At the ML-r²SCAN level, Sn3PdCa in I4mm, No. 107 shows a plasma frequency of 4.5 eV.
At the ML-r²SCAN level, Al8Ni4Mg in I4/mmm, No. 139 shows a shear modulus of 82 GPa.
According to ML-r²SCAN, CuCo2Y2 in Ibam, No. 72 has a bulk modulus of 85 GPa.
At the ML-r2SCAN+U level, V and Ba on each other's sites in BaMnVF7 in C2/c (charge: 0) shows an energy to exchange two nearby atoms of 3.4 eV.